Output of a DFT surrogate for real and hypothetical materials (not first-principles results)

CrRbSbO₆ (P31c, #159), temperature: 300
functional: ML-r²SCAN
mean lattice thermal conductivity with one isotope of each element at 300 K by the Boltzmann equation in r2SCAN: 1.77 W/(m K)

FeSc₂Hf₆ (P6̄2m, #189)
functional: ML-r²SCAN
formation energy: 0.03 eV per atom

InNi₃La₂Si₄ (P4̄m2, #115)
functional: ML-r²SCAN
bulk modulus: 119 GPa

BS (boron monosulfide) (R3̄, #148)
functional: ML-r²SCAN+rVV10
mean lattice thermal conductivity with one isotope of each element at 300 K by the Boltzmann equation in r2SCAN: 120 W/(m K)

CdMg₃Se₄ (P1, #1)
functional: ML-r²SCAN+rVV10
formation energy: -1.26 eV per atom

ZrCa₄O₆ (R3̄c, #167), Caᵢ defect
functional: ML-r²SCAN with HSE06 band edges
remark: further charges may be stable
transition level above valence band (+1/0): 5.03 eV

InBr(110) [Cmcm] on top of Ga₂Se₃(010) [Cc]
functional: ML-r²SCAN+rVV10
remark: this method failed a lab check
work of separation: 0.49 J/m²

Cd₃MgSe₄ (P4̄3m, #215), (100) surface, from the bulk band edges
functional: ML-HSE06
ionization potential: 6.16 eV

SnBi₃Ba (Cmcm, #63)
functional: ML-r²SCAN
predicted band gap: 0.00 eV

CsTe₂S (I4̄2m, #121), Va_Te⁰ defect, in the tellurium-rich limit
functional: ML-r²SCAN
formation energy: 0.33 eV

TiTaGeO₆ (P3̄1c, #163)
functional: ML-HSE06
predicted band gap: 1.70 eV

AlGaSb₂(001)/RhSn₂ interface
functional: ML-r²SCAN with HSE06 band edges
remark: this method failed a lab check
electron barrier: 0.47 eV

Pb(111) on top of LiF(110) (rock salt type)
functional: ML-r²SCAN+rVV10 with HSE06 band edges
electron barrier: 5.95 eV

TaN(101̄0) [P6̄m2] deposited on ScAl₃N₄(010) [Cm] [wurtzite (11-20)]
functional: ML-r²SCAN+rVV10 with HSE06 band edges
remark: this method failed a lab check
electron barrier: 2.66 eV

Sr₂H₃F (Pmc2₁, #26)
functional: ML-HSE06
predicted band gap: 4.59 eV

Sn₃Rh₉Zr₃Si₂ (P6̄2m, #189)
functional: ML-r²SCAN
plasma frequency: 2.82 eV